A fitted model's guesses (not first-principles results)

1. Hf2BeGe (P63/mmc), (11-20) surface: ML-r²SCAN specific surface energy 1.97 J m⁻²
2. Bi3O3P (R-3), neutral O vacancy, O-rich: ML-r²SCAN formation enthalpy 3.19 eV